Estimated by a model fitted to DFT

{"compound": "HfO2", "space_group": "Pca21", "system": "N migration by the vacancy mechanism, polar orthorhombic, on O's site, paired with a vacancy of O, charge -1", "method": "estimated DFT (r2SCAN)", "migration barrier [eV]": 2.75}
{"compound": "β-silicon nitride", "system": "nearest-neighbor Ga_N–Ti_Si pair", "method": "surrogate hybrid DFT (HSE06)", "binding energy for Ga_N⁴⁺ + Ti_Si⁰ → (Ga_N–Ti_Si)⁴⁺ (energy cost of separating the pair) [eV]": 1.65}
{"compound": "cubic gallium arsenide", "system": "nearest-neighbor Cu_Ga–Mo_Ga pair", "method": "ML-hybrid DFT (HSE06)", "remark": "shallow levels aren't counted", "(+/0) level relative to the valence band maximum [eV]": 0.21}
{"compound": "alumina (Al2O3)", "space_group": "R-3c", "system": "Cr diffusing interstitially, corundum, q=+1", "method": "ML-DFT (r2SCAN)", "migration barrier [eV]": 3.23}
{"compound": "beta-gallium oxide", "system": "nearest-neighbor Hf_Ga–Hf_Ga pair", "method": "ML-predicted hybrid DFT (HSE06)", "binding energy for Hf_Ga⁺ + Hf_Ga⁺ → (Hf_Ga–Hf_Ga)²⁺ (energy cost of separating the pair) [eV]": -0.32}
{"compound": "anatase titanium dioxide", "system": "nearest-neighbor Ni_Ti–Sn_Ti pair", "method": "ML-predicted hybrid DFT (HSE06)", "remark": "shallow levels aren't counted", "(+/0) level relative to the valence band maximum [eV]": 0.67}
{"compound": "wurtzite ZnO", "space_group": "P63mc", "system": "Hf on Zn's site next to Sc on Zn's site", "method": "ML-predicted hybrid DFT (HSE06)", "binding energy for Hf_Zn²⁺ + Sc_Zn⁺ → (Hf_Zn–Sc_Zn)³⁺ (energy cost of separating the pair) [eV]": -0.84}
{"compound": "sphalerite zinc telluride", "system": "nearest-neighbor N_Te–W_Zn pair", "method": "ML-estimated hybrid DFT (HSE06)", "binding energy for neutral pair from neutral constituents (energy cost of separating the pair) [eV]": 1.71}
{"compound": "diamond cubic silicon", "system": "nearest-neighbor Ni_Si–Zn_Si pair", "method": "ML-estimated hybrid DFT (HSE06)", "binding energy for Ni_Si⁺ + Zn_Si⁰ → (Ni_Si–Zn_Si)⁺ (energy cost of separating the pair) [eV]": 1.6}
{"compound": "low quartz (silica)", "system": "nearest-neighbor Vac_O–Li_i pair", "method": "ML-estimated hybrid DFT (HSE06)", "remark": "shallow levels aren't counted", "(0/−) level relative to the valence band maximum [eV]": 6.63}
{"compound": "zirconium nitride (ZrN)", "space_group": "Fm-3m", "system": "diffusion of the Hf_Zr-Vac_Zr complex, rock-salt", "method": "ML-predicted DFT (r2SCAN)", "migration barrier [eV]": 4.3}
{"compound": "rutile GeO2", "space_group": "P42/mnm", "system": "La on Ge's site next to La on Ge's site", "method": "estimated hybrid DFT (HSE06)", "remark": "shallow levels aren't counted", "(2+/+) level relative to the valence band maximum [eV]": 0.32}
{"compound": "wurtzite AlN", "space_group": "P63mc", "system": "In on Al's site next to Y on Al's site", "method": "estimated hybrid DFT (HSE06)", "remark": "shallow levels aren't counted", "(+/0) level relative to the valence band maximum [eV]": 0.13}
{"compound": "cadmium telluride (CdTe)", "space_group": "F-43m", "system": "Mn diffusing interstitially, zinc-blende, q=0", "method": "estimated DFT (r2SCAN)", "migration barrier [eV]": 0.37}
{"compound": "monoclinic zirconia", "space_group": "P2_1/c", "system": "nearest-neighbor In_Zr–N_i pair", "method": "surrogate hybrid DFT (HSE06)", "binding energy for In_Zr⁻ + N_i²⁺ → (In_Zr–N_i)⁺ (energy cost of separating the pair) [eV]": 0.82}
{"compound": "4H-silicon carbide", "space_group": "P6_3mc", "system": "nearest-neighbor Ge_C–Vac_Si pair", "method": "ML-estimated hybrid DFT (HSE06)", "binding energy for Ge_C⁺ + Vac_Si⁰ → (Ge_C–Vac_Si)⁺ (energy cost of separating the pair) [eV]": 3.35}
{"compound": "tungsten disulfide (WS2)", "space_group": "P6_3/mmc", "system": "Cl diffusing interstitially, bulk 2H, q=-1", "method": "ML-predicted hybrid DFT (HSE06)", "migration barrier [eV]": 1.04}
{"compound": "zinc-blende SiGe", "system": "nearest-neighbor Se_Ge–Be_i pair, an ordered alloy", "method": "ML-predicted hybrid DFT (HSE06)", "binding energy for Se_Ge⁰ + Be_i⁰ → (Se_Ge–Be_i)⁰ (energy cost of separating the pair) [eV]": 0.67}
{"compound": "carbon (C)", "space_group": "Fd-3m", "system": "nearest-neighbor P_C–H_i pair", "method": "estimated hybrid DFT (HSE06)", "remark": "shallow levels aren't counted", "(+/0) level relative to the valence band maximum [eV]": 2.22}
{"compound": "YAG (Y3Al5O12)", "space_group": "Ia-3d", "system": "Pd diffusing interstitially, garnet, q=+1", "method": "ML-estimated DFT (r2SCAN)", "migration barrier [eV]": 0.5}
{"compound": "cubic Sc2O3", "space_group": "Ia-3", "system": "Be on Sc's site next to Cl on O's site", "method": "ML-estimated hybrid DFT (HSE06)", "remark": "shallow levels aren't counted", "(3+/2+) level relative to the valence band maximum [eV]": 0.34}
{"compound": "zinc-blende ZnS", "space_group": "F-43m", "system": "N on S's site next to Zr on Zn's site", "method": "surrogate hybrid DFT (HSE06)", "remark": "shallow levels aren't counted", "(+/−) level's depth below the conduction band minimum [eV]": 0.58}
{"compound": "periclase (magnesium oxide)", "system": "nearest-neighbor Y_Mg–Vac_Mg pair", "method": "surrogate hybrid DFT (HSE06)", "remark": "shallow levels aren't counted", "(+/0) level relative to the valence band maximum [eV]": 0.4}
{"compound": "IGZO (InGaZnO4)", "space_group": "P2/m", "system": "nearest-neighbor Mg_Zn–Na_In pair, an ordered alloy", "method": "ML-predicted hybrid DFT (HSE06)", "binding energy for Mg_Zn⁰ + Na_In⁻ → (Mg_Zn–Na_In)⁻ (energy cost of separating the pair) [eV]": 0.02}
{"compound": "bixbyite indium oxide", "system": "nearest-neighbor Ge_In–Mn_i pair", "method": "ML-estimated hybrid DFT (HSE06)", "binding energy for neutral pair from neutral constituents (energy cost of separating the pair) [eV]": 0.29}
{"compound": "alpha-calcium fluoride", "system": "nearest-neighbor La_Ca–Lu_Ca pair", "method": "ML-predicted hybrid DFT (HSE06)", "remark": "shallow levels aren't counted", "(0/−) level relative to the valence band maximum [eV]": 9.36}
{"compound": "wurtzite gallium nitride", "system": "nearest-neighbor P_N–Mn_i pair", "method": "estimated hybrid DFT (HSE06)", "binding energy for P_N⁰ + Mn_i⁺ → (P_N–Mn_i)⁺ (energy cost of separating the pair) [eV]": 0.38}
{"compound": "diamond-cubic germanium", "space_group": "Fd-3m", "system": "nearest-neighbor S_Ge–O_i pair", "method": "surrogate hybrid DFT (HSE06)", "remark": "shallow levels aren't counted", "(+/0) level relative to the valence band maximum [eV]": 0.3}
{"compound": "lithium tantalate (LiTaO3)", "space_group": "R3c", "system": "Ni diffusing interstitially, rhombohedral, q=+3", "method": "surrogate hybrid DFT (HSE06)", "migration barrier [eV]": 1.88}
{"compound": "zinc-blende indium phosphide", "space_group": "F-43m", "system": "nearest-neighbor Li_In–Y_In pair", "method": "ML-estimated hybrid DFT (HSE06)", "binding energy for Li_In⁻ + Y_In⁰ → (Li_In–Y_In)⁻ (energy cost of separating the pair) [eV]": 0.11}